Crystal, Space group, Theory, Permittivity at 633 nm (ε1)
ScAg2Au4Fe, "R-3m, no. 166", ML-r2SCAN, -9.8
Ti2MoAl, "P4/mmm, no. 123", ML-r2SCAN, 8.8
Mg3TlN, "Pm-3m, no. 221", ML-r2SCAN, -7.2
La8Tb6YAl9Ir3, "R3m, no. 160", ML-r2SCAN, -2.0
Sr2Ac4Bi3N2, "I4/mmm, no. 139", ML-r²SCAN+rVV10, 12.4
HfRh3, "P63/mmc, no. 194", ML-r2SCAN, -0.9
InPdCuAs, "F-43m, no. 216", ML-r2SCAN, -4.9
Lu4RhB13, "P4/mnc, no. 128", ML-r2SCAN, 2.2
ZrAl2Ge, "I4/mmm, no. 139", ML-r2SCAN, 11.8
U3GaC, "Cmcm, no. 63", ML-r2SCAN, -1.9
CuNi2Sn2Mo2, "P1, no. 1", ML-r2SCAN, 5.0
ZrVMg, Imma, ML-r2SCAN, -2.1